Surrogate-model predictions

| Formula | Symmetry | System | Functional | Remark | Result |
|---|---|---|---|---|---|
| quartz (SiO2) | P3_221, No. 154 | pair made of a F interstitial and S at the O position (F_i–S_O) | surrogate DFT-HSE06 | shallow levels aren't counted | transition level above valence band (+1/0) 2.8 eV |
| α-Al2O3 | - | pair made of a Mn interstitial and Sc at the Al position (Mn_i–Sc_Al) | estimated DFT-HSE06 | shallow levels aren't counted | transition level above valence band (+3/+2) 1.69 eV |
| monoclinic HfO2 | P21/c | Sc on Hf's site next to interstitial N | estimated DFT-HSE06 | shallow levels aren't counted | transition level above valence band (+1/0) 2.31 eV |
| AlAs | - | pair made of a N interstitial and a Mn interstitial (N_i–Mn_i) | ML-predicted DFT-HSE06 | - | binding energy (positive if they attract) (Mn_i(+1) + N_i(-1) → Mn_i–N_i(0)) 1.33 eV |
| fluorite-type CaF2 | - | migration of the Mo interstitial, doubly positive | estimated DFT-r2SCAN | - | migration barrier 2.08 eV |
| cubic Y2O3 | Ia-3, No. 206 | pair made of a Li interstitial and Sc at the Y position (Li_i–Sc_Y) | ML-predicted DFT-HSE06 | - | binding energy (positive if they attract) (between neutral defects) 0.47 eV |
| monoclinic ZrHfO4 | Pc, No. 7 | pair made of Se at the O position and Re at the Zr position (SeO–ReZr), modeled as an ordered alloy | surrogate DFT-HSE06 | shallow levels aren't counted | transition level above valence band (-2/-3) 5.1 eV |
| GaN | - | diffusion of the P_Ga-V_Ga complex, triply negative | ML-estimated DFT-r2SCAN | - | migration barrier 3.04 eV |
| MoS2 | P63/mmc | Ru migration by the interstitial mechanism, bulk 2H, charge +1 | ML-predicted DFT-r2SCAN | - | migration barrier 1.23 eV |
| AlN | - | pair made of Cd at the Al position and C at the N position (CdAl–CN) | surrogate DFT-HSE06 | - | binding energy (positive if they attract) (between neutral defects) 1.16 eV |
| monoclinic ZrO2 | P21/c | Si on Zr's site next to Te on O's site | estimated DFT-HSE06 | shallow levels aren't counted | transition level above valence band (+4/+2) 1.39 eV |
| ZnSe | F-43m | Fe migration by the interstitial mechanism, zinc-blende, charge +3 | estimated DFT-HSE06 | - | migration barrier 0.76 eV |
| anatase TiO2 | - | pair made of Na at the Ti position and Cl at the O position (NaTi–ClO) | surrogate DFT-HSE06 | - | binding energy (positive if they attract) (between neutral defects) 3.5 eV |
| diamond (C) | - | pair made of a vanadium interstitial and a substitutional O impurity | surrogate DFT-HSE06 | shallow levels aren't counted | transition level above valence band (0/-1) 3.86 eV |
| ZnO | - | pair made of Ti at the Zn position and Mn at the Zn position (TiZn–MnZn) | ML-estimated DFT-HSE06 | shallow levels aren't counted | transition level below conduction band (+2/+1) 0.36 eV |
| beta-Si3N4 | - | pair made of a K interstitial and Sn at the Si position (K_i–Sn_Si) | ML-predicted DFT-HSE06 | shallow levels aren't counted | transition level below conduction band (+1/-1) 2.34 eV |
| cuprite Cu2O | - | pair made of the O self-interstitial and In at the Cu position (O_i–In_Cu) | estimated DFT-HSE06 | - | binding energy (positive if they attract) (In_Cu(+1) + O_i(0) → In_Cu–O_i(+1)) 0.05 eV |
| wurtzite BeO | P6_3mc, No. 186 | pair made of an O-site vacancy and Se at the O position (VO–SeO) | ML-predicted DFT-HSE06 | shallow levels aren't counted | transition level above valence band (+2/0) 4.16 eV |
| sphalerite (ZnS) | - | pair made of a Cl interstitial and Re at the Zn position (Cl_i–Re_Zn) | surrogate DFT-HSE06 | - | binding energy (positive if they attract) (between neutral defects) 2.2 eV |
| 4H-SiC | - | pair made of Sb at the C position and N at the C position (SbC–NC) | estimated DFT-HSE06 | shallow levels aren't counted | transition level above valence band (+1/0) 2.76 eV |
| Si | - | pair made of a substitutional Se impurity and a substitutional Sb impurity (SeSi–SbSi) | surrogate DFT-HSE06 | - | binding energy (positive if they attract) (Fermi level at mid-gap) 0.32 eV |
| CdTe | - | migration of the I interstitial, singly positive | ML-predicted DFT-r2SCAN | - | migration barrier 0.66 eV |
| hexagonal BN | - | pair made of Li at the B position and C at the B position (LiB–CB) | ML-estimated DFT-HSE06 | - | binding energy (positive if they attract) (Fermi level at the valence band's top) 0.4 eV |
| Ge | - | pair made of a substitutional Se impurity and a substitutional Sb impurity (SeGe–SbGe) | ML-estimated DFT-HSE06 | - | binding energy (positive if they attract) (Sb_Ge(+1) + Se_Ge(+2) → Sb_Ge–Se_Ge(+3)) -0.73 eV |
| tetragonal ZrSiO4 | I4_1/amd, No. 141 | pair made of a Li interstitial and a H interstitial (Li_i–H_i) | estimated DFT-HSE06 | - | binding energy (positive if they attract) (H_i(+1) + Li_i(+1) → H_i–Li_i(+2)) -0.22 eV |
| MgO | - | diffusion of the Se_O-V_O complex, doubly negative | ML-predicted DFT-HSE06 | - | migration barrier 5.3 eV |
| β-Ga2O3 | - | diffusion of the Cd_Ga-V_Ga complex, net charge -4 | ML-predicted DFT-HSE06 | - | migration barrier 2.04 eV |
| zinc-blende GaAs | F-43m | Ag on Ga's site next to Sn on Ga's site | ML-DFT-HSE06 | - | binding energy (positive if they attract) (Ag_Ga(-1) + Sn_Ga(+1) → Ag_Ga–Sn_Ga(0)) 0.32 eV |
| ZnTe | - | migration of the W interstitial, doubly positive | estimated DFT-HSE06 | - | migration barrier 1.16 eV |
| c-In2O3 | - | pair made of Sn at the In position and P at the O position (SnIn–PO) | ML-estimated DFT-HSE06 | - | binding energy (positive if they attract) (P_O(-1) + Sn_In(+1) → P_O–Sn_In(0)) 0.7 eV |
| tetragonal TiSrO3 | I4/mcm, No. 140 | pair made of a K interstitial and Re at the Ti position (K_i–Re_Ti) | ML-estimated DFT-HSE06 | shallow levels aren't counted | transition level above valence band (+1/0) 3.29 eV |
| rhombohedral AlLaO3 | - | pair made of K at the La position and Al on the La site (KLa–AlLa) | surrogate DFT-HSE06 | - | binding energy (positive if they attract) (Al_La(0) + K_La(-2) → Al_La–K_La(-2)) 0.32 eV |